Formula  Symmetry  Case  Theory  Remark  Result
Zr4ScInAg2Au7  Cm  -  ML-r2SCAN meta-GGA  -  estimated energy band gap 0.00 eV
orthorhombic inverse perovskite Sr₃SiO(010) grown on tetragonal MgH₂(100)  -  -  ML-r2SCAN+rVV10 with HSE06 band edges  -  band offset VBM(Sr₃SiO) − VBM(MgH₂) 3.77 eV
rhombohedral BiAlO₃(112̄0)/rhombohedral NaYS₂(101̄4) stack  -  -  ML-r2SCAN+rVV10  this method failed a lab check  work of separation (WoS) 1.09 J/m^2
film of ScAs on 3C-SiC(110)  -  -  ML-r2SCAN meta-GGA  -  interfacial energy 2.58 J/m^2
Al₆MoPd₅  Cmmm, orthorhombic  -  ML-r2SCAN meta-GGA  -  bulk modulus 165 GPa
SiPF₇  Pmn2₁, orthorhombic  -  ML-r2SCAN+rVV10  without LO-TO splitting  highest phonon wavenumber at q = 0 (without LO–TO splitting) 1000 cm⁻¹
Rh(100)/monolayer WSe₂ contact  -  -  ML-r2SCAN+rVV10  -  work of adhesion W_adh for rigid separation 1.35 J/m^2
La4Co2Sn  Cc  -  ML-r2SCAN meta-GGA  -  ΔHf -0.26 eV atom⁻¹
ThTe2Al2  P4/nmm  (103) surface  ML-r2SCAN meta-GGA  -  surface energy γ 0.42 J/m^2
Cs₂CuNbSe₄  Fddd, orthorhombic  -  ML-r2SCAN and r2SCAN+rVV10  -  static εr 6.9
NiSi₂(111)/monolayer ZrSe₃ contact  -  -  ML-r2SCAN+rVV10  -  work of adhesion W_adh for rigid separation 0.99 J/m^2
Li₃Sr₂TaN₄  Pnnm, orthorhombic  vacancy-mediated Ta self-diffusion, ion charge: 2, path: the easiest  ML-r2SCAN on a learned potential's paths  -  migration energy 2.53 eV